Rough figures, taken from calculations and perturbed at random

crystal & space group & case & functional & remark & result \\
\hline
polar orthorhombic HfO2 & - & F_O-Ti_Hf complex & approximate HSE06 & - & defect-pair binding energy for F_O(+1) + Ti_Hf(-2) → F_O–Ti_Hf(-1) 0.73 eV \\
rock-salt MgO & - & interstitial H next to interstitial H & approximate HSE06 & - & pair binding energy (H_i(-1) + H_i(-1) → H_i–H_i(-2)) -0.41 eV \\
zinc-blende CdTe & - & complex of Cl substituting for Te and one In atom in place of a host Cd atom at nearest-neighbour separation & approximate HSE06 & - & neutral binding energy 0.2 eV \\
cubic In2O3 & - & F in place of one O atom paired with substitutional N on the O sublattice & approximate HSE06 & - & charge-conserving binding energy for F_O(+1) + N_O(-1) → F_O–N_O(0) 0.82 eV \\
wurtzite GaN & P63mc & vacancy on the N sublattice next to substitutional Ge on the Ga site & approximate HSE06 & - & binding energy (positive if they attract) (Ge_Ga(+1) + v_N(-1) → Ge_Ga–v_N(0)) 0.96 eV \\
4H-SiC & - & V_Si-O_i pair & approximate HSE06 & v_Si–O_i(-2) can rearrange into a lower defect; v_Si–O_i can rearrange into a lower defect; v_Si can rearrange into a lower defect & binding energy (attraction positive) for v_Si(-2) + O_i(0) → v_Si–O_i(-2) 2.25 eV \\
zinc-blende ZnSe & - & nitrogen in place of one selenium atom beside lithium on the zinc site & approximate HSE06 & - & energy lowering upon pairing, Li_Zn(-1) + N_Se(-1) → Li_Zn–N_Se(-2) -0.94 eV \\
diamond cubic Si & Fd-3m & Pt on Si's site next to interstitial Na & approximate HSE06 & - & binding energy of the complex formed via Pt_Si(+1) + Na_i(+1) → Pt_Si–Na_i(+2) -0.27 eV \\
Hf0.5Zr0.5O2 in hafnia's polar orthorhombic form, with Hf and Zr in alternate (001) planes & - & vacancy of O next to a vacancy of O & approximate HSE06 & - & pair binding energy at total charge 0 0.18 eV \\
zinc-blende GaAs & F-43m & 1NN complex of the V_Ga defect with the As monovacancy & approximate HSE06 & v_As can rearrange into a lower defect; v_Ga can rearrange into a lower defect & binding energy of the +1 complex 2.63 eV \\
bixbyite Y2O3 & - & substitutional Al on the Y site directly beside Ca on the Y sublattice & approximate HSE06 & - & binding energy (Fermi level at mid-gap) -0.19 eV \\
β-Si3N4 & P63/m & B at a Si site next to the N vacancy & approximate HSE06 & - & stabilization energy of the pair in B_Si(-1) + v_N(+3) → B_Si–v_N(+2) 3.55 eV \\
wurtzite ZnO & - & Li at a site normally held by Zn and a vacancy on the Zn sublattice on neighbouring sites & approximate HSE06 & Li_Zn probably holds its hole too weakly here & binding energy for E_F pinned at the conduction band's bottom -1.04 eV \\
bulk 2H-MoS2 & - & 1NN complex of the Cl-on-S substitution with O substituting for S & approximate HSE06 & - & binding energy (positive if they attract) (Cl_S(+1) + O_S(0) → Cl_S–O_S(+1)) 0.61 eV \\
sinoite (Si2N2O) & - & nearest-neighbor pair of a hydrogen atom at an interstitial site and a vacant nitrogen site & approximate HSE06 & v_N–H_i can rearrange into a lower defect; v_N can rearrange into a lower defect & charge-conserving binding energy for v_N(-1) + H_i(-1) → v_N–H_i(-2) 0.55 eV \\
α-quartz SiO2 & - & nearest-neighbour pair of one P atom in place of a host Si atom and B occupying one Si site & approximate HSE06 & - & stabilization energy of the pair in B_Si(-1) + P_Si(+1) → B_Si–P_Si(0) 1.52 eV \\
monoclinic Ga2O3 & - & Ge at a Ga site beside Fe in place of one Ga atom & approximate HSE06 & - & binding energy (positive if they attract) (Fe_Ga(+1) + Ge_Ga(+1) → Fe_Ga–Ge_Ga(+2)) -0.54 eV \\
fluorite CaF2 & - & nearest-neighbour configuration of the La-on-Ca substitution and O at a site normally held by F & approximate HSE06 & the host may rearrange around La_Ca–O_F(-2); the host may rearrange around La_Ca(-2); some electrons of La_Ca(-2) may be the host's own; a lower state of La_Ca(-2) may be missing & binding energy with the Fermi level at the conduction band's bottom 0.01 eV \\
wurtzite AlN & - & nearest-neighbor pair of magnesium in place of one aluminum atom and beryllium substituting for aluminum & approximate HSE06 & - & binding energy (positive if they attract) (Fermi level at the conduction band's bottom) -0.68 eV \\
anatase TiO2 & - & Mg substituting for Ti next to a H interstitial & approximate HSE06 & - & binding energy, neutral complex from neutral partners 2.68 eV \\
theta-Al2O3 & - & Hf on Al's site next to N on O's site & approximate HSE06 & - & equilibrium binding energy at mid-gap 0.84 eV \\